Surrogate-model predictions

crystal; functional; remark; W_sep [J/m^2]
Fm-3m PbSe(110) on I4/mmm PbF4(001); surrogate r2SCAN+rVV10; -; 1.11
orthorhombic Nb3B4(001) grown on B1 MgO(100); surrogate r2SCAN+rVV10; this method failed a lab check: work of separation; 0.63
hexagonal Re(10-10) grown on tetragonal NbAs(001); surrogate r2SCAN+rVV10; -; 4.81
tetragonal Ni3P(100) grown on B1 NdSb(100); surrogate r2SCAN+rVV10; -; 2.3